| Crystal | Space group | Theory | Birefringence at long wavelengths |
|---|---|---|---|
| CaInGaF6 | No. 149 | ML-r2SCAN shifted to the HSE06 gap | 0.0122 |
| LuBi2O4F | No. 123 | ML-r2SCAN shifted to the HSE06 gap | 0.073 |
| Tm3AlS6 | Cmc21 | ML-r2SCAN shifted to the HSE06 gap | 0.035 |
| Sr7ZnSi2N8 | No. 11 | ML-r2SCAN shifted to the HSE06 gap | 0.069 |